Neural-network predictions for real and hypothetical materials (not first-principles results).

With ML-r2SCAN, we obtain for NbZrPbAgO6 (R3) an effective mass (holes) of 2.18 mₑ.
Calculations on AgFeBr3Cl (P1) with ML-r²SCAN+U+rVV10 yield an effective mass (holes) of 4.0 mₑ.
With ML-r2SCAN, we obtain for In2MgF8 (C2/m) an effective mass (holes) of 6.3 mₑ.
With ML-r²SCAN+rVV10, we obtain for Pb2Sn4Li3I3Br12 (Pm) an effective mass (holes) of 0.66 mₑ.